Surrogate-model predictions

crystal & method & remark & work of separation [J/m²] \\
\hline
cubic TiC (100)/hexagonal WB$_{2}$ (10$\bar{1}$2) & ML-predicted r2SCAN+rVV10 & - & 2.65 \\
Pm-3m YbHg(100) on R-3m Bi2Te2S(0001) & ML-predicted r2SCAN+rVV10 & this method failed a lab check: work of separation & 1.89 \\
body-centered cubic Li (100)/β-BaCu$_{4}$S$_{3}$ (021) & ML-predicted r2SCAN+rVV10 & this method failed a lab check: work of separation & 1.6 \\
Fm-3m VN(100) on I-43d Sc4C3(110) & ML-predicted r2SCAN+rVV10 & this method failed a lab check: work of separation & 2.39 \\
trigonal NiTe$_{2}$ (0001)/cubic Laves phase MgCu$_{2}$ (111) & ML-predicted r2SCAN+rVV10 & - & 1.52 \\
hexagonal NiSb (10$\bar{1}$0)/cubic LaS (100) & ML-predicted r2SCAN+rVV10 & - & 1.29 \\
MgCu2-type HfMo$_{2}$ (111)/hexagonal BaAgP (0001) & ML-predicted r2SCAN+rVV10 & this method failed a lab check: work of separation & 1.71 \\
Pa-3 PdAs2(100) on Pa-3 PtAs2(100) & ML-predicted r2SCAN+rVV10 & this method failed a lab check: work of separation & 2.06 \\
cubic LaMg (110)/Pu2C3-type Y$_{2}$C$_{3}$ (110) & ML-predicted r2SCAN+rVV10 & - & 2.05 \\
CsCl-type HoRh (100)/cubic Mo$_{3}$Ga (100) & ML-predicted r2SCAN+rVV10 & - & 4.9 \\
Fm-3m Ag(111) on Fm-3m NaBr(100) & ML-predicted r2SCAN+rVV10 & this method failed a lab check: work of separation & 0.39 \\
antifluorite Ir$_{2}$P (110)/cubic MgPd (100) & ML-predicted r2SCAN+rVV10 & - & 3.19 \\